crystal & space group & case & functional & remark & result \\
\hline
InxAl1−xP (x = 0.75)/In0.625Al0.3125Ga0.0625As interface on a (001) In0.5Al0.5Sb substrate & - & - & ML-HSE06 with spin–orbit coupling & this method failed a lab check & hole barrier from the first layer into the second -0.20 eV \\
Sc3AlN2F2 & Cmmm & - & ML-DFT (r2SCAN) & - & bulk modulus 134 GPa \\
Ba3Ra2Y5Cu5S15 & P1 & - & ML-DFT (r2SCAN) & - & hole mass 1.52 m_e \\
Ga6Se & P21/c & (101) surface & ML-BEEF-vdW, on RPBE's structures & - & adsorption energy of N by BEEF-vdW 0.47 eV \\
Fd-3m LiGa(111) on C2/m HgCdO2(11-1) & - & - & ML-r2SCAN+rVV10 with HSE06 band edges & this method failed a lab check & electron barrier -0.04 eV \\
film of tetragonal Mo5Si3 (110) on monoclinic Nb2O5 (100) & - & - & ML-r2SCAN+rVV10 & this method failed a lab check & work of separation 1.92 J/m² \\
Cd2Pd & P6/mmm, #191 & (11-22) facet & ML-r2SCAN+rVV10 & - & work function 4.26 eV \\
a-S0.57Te0.23Ge0.13Sb0.07 & - & - & an ML model of a learned potential & - & density 3.62 g/cm³ \\
Hf3Pb/amorphous HfO2 stack, with 4.5 interfacial O atoms per nm² & - & - & ML-DFT (r2SCAN) & a learned potential made the glass & unrelaxed work of separation 3.45 J/m² \\
InScTe2 & R-3m, #166 & (0001) facet & ML-r2SCAN+rVV10 & - & work function 3.54 eV \\
Ac2O9Te2 & P-1, #2 & - & ML-DFT (r2SCAN) & - & static permittivity 14.1 \\
Sr2In4Ge3Bi6Te8Se12 & R3m & temperature: 300 & ML-DFT (r2SCAN) & - & mean lattice thermal conductivity with one isotope of each element at 300 K by the Boltzmann equation in r2SCAN 0.69 W/(m K) \\
Ag4CoLa2Sn2 & I4/mmm, #139 & - & ML-DFT (r2SCAN) & - & plasma frequency 2.89 eV \\
P-421c Pd4S(001) on Fd-3m ZnGa2O4(100) & - & - & ML-r2SCAN+rVV10 with HSE06 band edges & this method failed a lab check & electron barrier 1.04 eV \\
a-Sn0.32Zn0.25Al0.23Ga0.2O1.53 & - & - & ML-r2SCAN+rVV10 & a learned potential made the glass & Young's modulus 124 GPa \\
film of TiN (001) on wolframite-type MgWO4 (010) & - & - & ML-r2SCAN+rVV10 with HSE06 band edges & - & electron barrier 0.25 eV \\